# Approximate values from a learned model for possibly hypothetical materials (not simulated directly)

ML-r²SCAN run on Ca22Zn3Ga3Ag7 (space group Fmmm) finished: predicted E_gap = 0.00 eV
ML-r²SCAN+rVV10 run on amorphous Ti64Zr20Si10Hf6 oxide (remark: a learned potential made the glass) finished: density ρ = 4.46 g/cm^3
ML-HSE06 run on RhSn10Hf4SbO32 (space group Fmm2) finished: predicted E_gap = 2.58 eV
ML-r²SCAN run on Tm2Ga3Si2 (space group C2/m) finished: modulus of rigidity = 61 GPa
ML-r²SCAN+rVV10 run on BL MoMnSO6 (remark: this method failed a lab check) finished: work of separation = 0.409 J/m^2
ML-r²SCAN+rVV10 run on CsBr(110) deposited on ZnF2(101) (remark: this method failed a lab check) finished: work of separation = 0.44 J/m^2
ML-r²SCAN run on titanium (Ti) (space group P63/mmc), single copper impurity atom finished: impurity solution energy relative to its pure element = 0.38 eV
ML-RPBE run on Sc3OsO (space group Cmcm), (100)-oriented surface finished: RPBE Ead(OH) = -2.26 eV